ZnGeSe glass (atomic ratio Zn:Ge:Se = 12:25:63)
functional: ML-r²SCAN+rVV10
remark: a learned potential made the glass
elastic modulus: 20.6 GPa

Zr₁₄.₃Ti₁₀Hf₉O₆₆.₇ glass
functional: ML-r²SCAN+rVV10
remark: a learned potential made the glass
elastic modulus: 137 GPa

amorphous Si54Al25K21 oxide
functional: ML-r²SCAN+rVV10
remark: a learned potential made the glass
elastic modulus: 53 GPa

amorphous Hf36Sr31Zr17Al16 oxide
functional: ML-r²SCAN+rVV10
remark: a learned potential made the glass
elastic modulus: 100 GPa

SiS glass (atomic ratio Si:S = 21:79)
functional: ML-r²SCAN+rVV10
remark: a learned potential made the glass
elastic modulus: 10.6 GPa

Al₂H₃ glass (density 1.691 g/cm³)
functional: ML-r²SCAN+rVV10
remark: a learned potential made the glass
elastic modulus: 49.8 GPa

Hf₁₉.₇Si₉.₉Ti₂.₄Ba₂O₆₆ glass
functional: ML-r²SCAN+rVV10
remark: a learned potential made the glass
elastic modulus: 103 GPa

Al₃₃.₁Nb₄.₉O₆₂ glass
functional: ML-r²SCAN+rVV10
remark: a learned potential made the glass
elastic modulus: 153 GPa

amorphous Co80Zr14W6
functional: ML-DFT-r2SCAN
remark: a learned potential made the glass; the modulus is about 15% above a fully relaxed glass's
elastic modulus: 147 GPa

InGeTeSe glass (atomic ratio In:Ge:Te:Se = 5:7:74:14)
functional: ML-r²SCAN+rVV10
remark: a learned potential made the glass
elastic modulus: 19.5 GPa

non-crystalline GaAsSb (atomic ratio Ga:As:Sb = 63:5:32)
functional: ML-r²SCAN+rVV10
remark: a learned potential made the glass
elastic modulus: 55 GPa

Bi₂₀.₈Pb₁₁.₉Y₉.₇O₅₇.₆ glass
functional: ML-r²SCAN+rVV10
remark: a learned potential made the glass
elastic modulus: 40.1 GPa

Zr₁₇.₈Si₁₄.₄Al₁.₃O₆₆.₄ glass
functional: ML-r²SCAN+rVV10
remark: a learned potential made the glass
elastic modulus: 97 GPa

non-crystalline CoCrZrP (atomic ratio Co:Cr:Zr:P = 42:25:9:24)
functional: ML-DFT-r2SCAN
remark: a learned potential made the glass; the modulus is about 15% above a fully relaxed glass's
elastic modulus: 157 GPa

Al₃₆.₇Li₅.₅O₅₇.₈ glass
functional: ML-r²SCAN+rVV10
remark: a learned potential made the glass
elastic modulus: 145 GPa

amorphous La52Zr48 oxynitride with 25% N
functional: ML-r²SCAN+rVV10
remark: a learned potential made the glass
elastic modulus: 98 GPa

amorphous Ni79Y16La5 oxide
functional: ML-r²SCAN+rVV10
remark: a learned potential made the glass
elastic modulus: 101 GPa

Zr₃₂.₂Al₁.₃O₆₆.₄ glass
functional: ML-r²SCAN+rVV10
remark: a learned potential made the glass
elastic modulus: 141 GPa

Ga₃₄.₄Hf₄.₇O₆₀.₉ glass
functional: ML-r²SCAN+rVV10
remark: a learned potential made the glass
elastic modulus: 121 GPa

amorphous Ag34Zr22Se44
functional: ML-r²SCAN+rVV10
remark: a learned potential made the glass
elastic modulus: 46.7 GPa

non-crystalline WZn (atomic ratio W:Zn = 71:29, density 2.006 g/cm³)
functional: ML-r²SCAN+rVV10
remark: a learned potential made the glass
elastic modulus: 183 GPa

WGeSbS glass (atomic ratio W:Ge:Sb:S = 13:42:19:26)
functional: ML-r²SCAN+rVV10
remark: a learned potential made the glass
elastic modulus: 54 GPa

Ge₁₈.₇Hf₁₄.₇O₆₆.₇ glass
functional: ML-r²SCAN+rVV10
remark: a learned potential made the glass
elastic modulus: 89 GPa

HfNO glass (atomic ratio Hf:N:O = 74:10:16, density 2.176 g/cm³)
functional: ML-r²SCAN+rVV10
remark: a learned potential made the glass
elastic modulus: 132 GPa

C:H glass (83 at.% C and 17 at.% H, density 2.223 g/cm³)
functional: ML-r²SCAN+rVV10
remark: a learned potential made the glass
elastic modulus: 257 GPa

non-crystalline FeCoZr (atomic ratio Fe:Co:Zr = 53:26:21)
functional: ML-DFT-r2SCAN
remark: a learned potential made the glass; the modulus is about 15% above a fully relaxed glass's
elastic modulus: 126 GPa

GeSbTe glass (atomic ratio Ge:Sb:Te = 28:52:20)
functional: ML-r²SCAN+rVV10
remark: a learned potential made the glass
elastic modulus: 34.7 GPa

CoSiPN glass (atomic ratio Co:Si:P:N = 19:59:8:14)
functional: ML-DFT-r2SCAN
remark: a learned potential made the glass; the modulus is about 15% above a fully relaxed glass's
elastic modulus: 124 GPa

AlAsSbTe glass (atomic ratio Al:As:Sb:Te = 37:16:4:43)
functional: ML-r²SCAN+rVV10
remark: a learned potential made the glass
elastic modulus: 35.2 GPa

Al₁₇Ca₁₆.₂Hf₈.₃O₅₈.₄ glass
functional: ML-r²SCAN+rVV10
remark: a learned potential made the glass
elastic modulus: 104 GPa

La₁₅.₉Al₁₁.₄Zr₁₀.₆O₆₂.₁ glass
functional: ML-r²SCAN+rVV10
remark: a learned potential made the glass
elastic modulus: 103 GPa

amorphous Co85Ta9W6
functional: ML-DFT-r2SCAN
remark: a learned potential made the glass; the modulus is about 15% above a fully relaxed glass's
elastic modulus: 170 GPa